Machine-learning estimates for materials that may not exist (not calculations):

[ML-r2SCAN+rVV10] F-43m GaAs(110) on Pm-3m LuPd(110) (remark: this method failed a lab check): work of separation = 1.9 J/m²
[ML-r2SCAN+rVV10] Ba2Nb5O9(001)/hexagonal molybdenum ditelluride (0001) interface, lattice match 2 (remark: this method failed a lab check): work of separation = 0.8 J/m²
[ML-r2SCAN+rVV10] silver gallium sulfide (101)/copper gallium diselenide (110) interface, lattice match 2 (remark: this method failed a lab check): work of separation = 0.6 J/m²
[ML-r2SCAN+rVV10] SnSb2Te4(0001)/zirconium molybdate (20-1) interface (remark: this method failed a lab check): work of separation = 0.3 J/m²
[ML-r2SCAN+rVV10] tantalum hemicarbide (01-11)/CoGa(110) interface (remark: this method failed a lab check): work of separation = 3.5 J/m²
[ML-r2SCAN+rVV10] Fm-3m ZrO2(110) on I41md NbP(001) (remark: this method failed a lab check): work of separation = 2.6 J/m²
[ML-r2SCAN+rVV10] R-3 SbI3(0001) on Fd-3m C(110), fit 3 (remark: this method failed a lab check): work of separation = 0.4 J/m²
[ML-r2SCAN+rVV10] Nb3Te4(10-10)/zirconium monosilicide (010) interface (remark: this method failed a lab check): work of separation = 1.4 J/m²
[ML-r2SCAN+rVV10] Pnma PtSi(011) on P212121 BaGeO3(001) (remark: this method failed a lab check): work of separation = 1.2 J/m²
[ML-r2SCAN+rVV10] VNi3(001)/NbGa3(101) interface (remark: this method failed a lab check): work of separation = 4.4 J/m²
[ML-r2SCAN+rVV10] iridium(110)/iron trigallide (001) interface (remark: this method failed a lab check): work of separation = 4.8 J/m²
[ML-r2SCAN+rVV10] Sr3SiO(100)/iridium(111) interface (remark: this method failed a lab check): work of separation = 2.2 J/m²
[ML-r2SCAN+rVV10] F-43m CdS(110) on Fm-3m VH2(110), fit 2 (remark: this method failed a lab check): work of separation = 1.3 J/m²
[ML-r2SCAN+rVV10] scandium diboride (10-11)/hexagonal molybdenum disulfide (0001) interface (remark: this method failed a lab check): work of separation = 0.8 J/m²
[ML-r2SCAN+rVV10] Ti5Te4(100)/cubic cadmium sulfide (110) interface (remark: this method failed a lab check): work of separation = 0.3 J/m²
[ML-r2SCAN+rVV10] strontium pyrotantalate (010)/silica(001) (P41212) interface (remark: this method failed a lab check): work of separation = 1.8 J/m²
[ML-r2SCAN+rVV10] RbTmO2(10-14)/bcc tungsten(110) interface (remark: this method failed a lab check): work of separation = 1.4 J/m²
[ML-r2SCAN+rVV10] indium monoselenide (0001) (P63/mmc)/xenon(100) interface (remark: this method failed a lab check): work of separation = 0.1 J/m²
[ML-r2SCAN+rVV10] Fm-3m Pd(111) on Immm KS(101) (remark: this method failed a lab check): work of separation = 1.1 J/m²
[ML-r2SCAN+rVV10] copper(110)/Ca2Ga2O5(110) interface (remark: this method failed a lab check): work of separation = 1.4 J/m²
[ML-r2SCAN+rVV10] P42/mnm IrO2(100) on R-3m AgScO2(01-12) (remark: this method failed a lab check): work of separation = 1.7 J/m²
[ML-r2SCAN+rVV10] Pt2Te3(0001)/ferroelectric orthorhombic hafnium oxide (110) interface (remark: this method failed a lab check): work of separation = 0.5 J/m²
[ML-r2SCAN+rVV10] Pm-3n Mo3Ge(100) on P-3m1 CaZn2P2(10-11) (remark: this method failed a lab check): work of separation = 2.0 J/m²
[ML-r2SCAN+rVV10] tin(110)/zinc gallate (100) interface (remark: this method failed a lab check): work of separation = 1.4 J/m²
[ML-r2SCAN+rVV10] calcium fluoride (111)/Zr3Te(101) interface (remark: this method failed a lab check): work of separation = 0.9 J/m²
[ML-r2SCAN+rVV10] potassium triselenide (110)/rhombohedral copper aluminum oxide (01-12) interface (remark: this method failed a lab check): work of separation = 0.4 J/m²
[ML-r2SCAN+rVV10] I4/mmm In(110) on Fm-3m Ag(111) (remark: this method failed a lab check): work of separation = 1.6 J/m²
[ML-r2SCAN+rVV10] nickel(111)/magnesium telluride (10-10) interface, lattice match 2 (remark: this method failed a lab check): work of separation = 1.4 J/m²
[ML-r2SCAN+rVV10] barium oxide (100)/neodymium nitride (100) interface (remark: this method failed a lab check): work of separation = 0.7 J/m²
[ML-r2SCAN+rVV10] Im-3m Cs(110) on Fm-3m Co(100) (remark: this method failed a lab check): work of separation = 0.9 J/m²
[ML-r2SCAN+rVV10] LaPd3(110)/Ag3Au(100) (Pm-3m) interface (remark: this method failed a lab check): work of separation = 2.8 J/m²
[ML-r2SCAN+rVV10] R3m NiS(11-20) on Cmc21 Zn2PN3(100) (remark: this method failed a lab check): work of separation = 0.9 J/m²